Surrogate-model predictions

monoclinic HfO2, 1NN complex of Cd on the Hf sublattice with interstitial F | surrogate HSE06 (remark: shallow levels aren't counted) | charge transition level (-1/-3) below the conduction band minimum: 3.77 eV
hafnon (HfSiO4), complex of Sr substituting for Hf and Sr on the Si site | ML-estimated HSE06 (remark: shallow levels aren't counted) | E_C − ε(+2/+1): 6.82 eV